However they are worded, all statements below give machine-learned estimates of the named method's results, not calculations or measurements. Some random noise has been added.

Evaluating the solute segregation energy (energy with the dopant at its preferred interface site less that with it in the semiconductor) for interstitial Mn at the Nb3Ge/Si(111) interface (remark: an idealized interface) with ML-predicted r2SCAN gives -2.66 eV.
The ML-predicted r2SCAN data give the dopant segregation energy (best interface site relative to the semiconductor interior, negative if the interface is preferred) for Ti at an interstitial site at the Ge(110) face beneath a layer of Sb (arsenic type) (remark: an idealized interface) as -1.17 eV.
Estimated segregation energy (negative when the best interface site is more stable than a site inside the semiconductor) for the Zr5Ge3 (Mn5Si3 type)/Si(100) interface with interstitial Nb (remark: an idealized interface) (ML-predicted r2SCAN): about -3.9 eV.
If ML-predicted r2SCAN is used for a single Se atom replacing Si at the HfRh3/Si(110) interface (remark: an idealized interface), the resulting dopant segregation energy is -3.5 eV.
Q: What is the ML-predicted r2SCAN segregation energy (energy change on moving the dopant from inside the semiconductor to its most stable interface site) for an interface between a-Al0.5Ca0.5O0.91N0.23 and Si3Ge(001) containing one Co atom in an interstitial position (remark: an idealized interface; a learned potential made the glass)? A: -0.90 eV.
This section concerns a substitutional As atom where Cu meets Ge(110) (remark: an idealized interface), whose bulk-to-interface transfer energy (dopant energy at the best interface site minus that in the semiconductor) in ML-predicted r2SCAN is -1.0 eV.
Note that the ML-predicted r2SCAN segregation energy per atom (most stable interface position minus a position inside the semiconductor) for an extra Nb atom between lattice sites in the interfacial region of CaSi/Ge(100) (remark: an idealized interface) is -1.4 eV.
For a single Sc interstitial where Zr2Si (relaxed from COD 2310931) meets Si(111) (remark: an idealized interface), the segregation energy expected from ML-predicted r2SCAN is -2.01 eV.
The interface segregation energy (lowest-energy interface site minus semiconductor bulk site) for one As atom in place of a host Si atom at the junction of Ta2B and Si(110) (remark: an idealized interface), according to ML-predicted r2SCAN, is -0.7 eV.
